Estimates for ideal, clean interfaces

According to ML-predicted r²SCAN+rVV10, Ce(111) on a NiSi(011) substrate (remark: this method has passed no lab check, and failed one on pairs that react) has a work of separation of 3.34 J/m².